Formula	Functional	Remark	Estimated Tauc band gap [eV]
melt-quenched amorphous aluminum strontium lanthanum oxynitride (Al0.64Sr0.2La0.16O1.089N0.207)	ML-r²SCAN with HSE06's shift	a learned potential made the glass; this method failed a lab check	4.55
melt-quenched amorphous Sb0.47Te0.39Ga0.14	ML-r²SCAN with HSE06's shift	a learned potential made the glass; this method failed a lab check	0.42